compound  space group  theory  remark  result
Ga4AgPt3Y2  P-4m2  ML-DFT (r2SCAN)  -  estimated band gap 0.00 eV
amorphous 80La2O3–20Na2O (mol%)  -  ML-r2SCAN with HSE06's shift  a learned potential made the glass; this method failed a lab check  estimated Tauc gap 4.65 eV